Machine-learning estimates (not simulated directly):

Q: What does ML-DFT-r2SCAN give for Zn4HfMg3 (I4/mmm, #139)?
A: The plasma frequency is 4.98 eV.